Machine-learning estimates, not calculations

Q: What does ML-predicted r2SCAN+rVV10 give for a tetragonal Co₂B(101)/orthorhombic Sr₂Ge(001) junction (remark: this method failed a lab check: work of separation)?
A: The work of separation is 2.09 J/m².

Task: estimate the ML-predicted r2SCAN+rVV10 result for an orthorhombic BaSiO₃(001)/orthorhombic GeS(100) junction.
Answer: work of separation 0.52 J/m²